Estimated by a model fitted to DFT

formula & functional & remark & result \\
\hline
Hf$_2$Si (101) [I4/mcm]/Dy$_2$O$_2$Te (103) [I4/mmm] stack & ML-r2SCAN+rVV10 & this method failed a lab check: work of separation & ideal work of separation (W$_{sep}$) 1.85 J/m² \\
YAg (100) [Pm$\bar{3}$m]/TmOI (001) [P4/nmm] stack & ML-r2SCAN+rVV10 & this method failed a lab check: work of separation & ideal work of separation (W$_{sep}$) 1.01 J/m² \\
Pmn21 AgCu2PS4(010) on P-3m1 MgCl2(0001) & ML-r2SCAN+rVV10 & - & ideal work of separation (W$_{sep}$) 0.23 J/m² \\
Ga (010)/Ca-terminated CaTiO$_3$ (010) interface & ML-r2SCAN+rVV10 & this method failed a lab check: a work of adhesion's change between two substrates & separation work 0.88 J/m² \\